# Approximate values from a learned model for known or invented materials

amorphous Si47La38Mg15 oxynitride with 7% N | ML-HSE (remark: a learned potential made the glass) | predicted electronic gap counting tail states 4.98 eV
amorphous Si96Sc4 oxide | ML-HSE (remark: a learned potential made the glass) | predicted electronic gap counting tail states 6.26 eV